Machine-learning estimates, not calculations

monoclinic gallium sesquioxide, Vac_Ga-Cu_i complex | surrogate hybrid DFT (HSE06) | binding energy of the complex (positive means attraction) for Vac_Ga (q = 0) + Cu_i (q = +2) ⇌ (Vac_Ga–Cu_i) (q = +2): 2.47 eV
θ-aluminum(III) oxide in C2/m, monoclinic, Al_i-H_i complex | surrogate hybrid DFT (HSE06) | binding energy of the complex (positive means attraction) for Fermi level at the valence band maximum: -1.26 eV
bixbyite diindium trioxide, P_In-Fe_i complex | ML-estimated hybrid DFT (HSE06) | binding energy of the complex (positive means attraction) for P_In (q = 0) + Fe_i (q = +1) ⇌ (P_In–Fe_i) (q = +1): 1.29 eV
β-trisilicon tetranitride in P6_3/m, hexagonal, P_N-Si_N complex | surrogate hybrid DFT (HSE06) | binding energy of the complex (positive means attraction) for P_N (q = +1) + Si_N (q = +1) ⇌ (P_N–Si_N) (q = +2): 0.72 eV
wurtzite BeO in P63mc, Ag on Be's site next to interstitial Na | surrogate hybrid DFT (HSE06) | binding energy of the complex (positive means attraction) for Ag_Be (q = +1) + Na_i (q = +1) ⇌ (Ag_Be–Na_i) (q = +2): -0.25 eV
CuAu-I ordered InGaAs2 in P-4m2, tetragonal, Sb_Ga-Sc_Ga complex, modeled as an ordered alloy | ML-estimated hybrid DFT (HSE06) | binding energy of the complex (positive means attraction) for Fermi level at the valence band maximum: -0.02 eV
cubic boron nitride, F_N-S_N complex | ML-hybrid DFT (HSE06) | binding energy of the complex (positive means attraction) for F_N (q = 0) + S_N (q = +1) ⇌ (F_N–S_N) (q = +1): 0.75 eV
zinc-blende CdTe in F-43m, C on Te's site next to Ti on Cd's site | surrogate hybrid DFT (HSE06) | binding energy of the complex (positive means attraction) for C_Te (q = -2) + Ti_Cd (q = 0) ⇌ (C_Te–Ti_Cd) (q = -2): 0.28 eV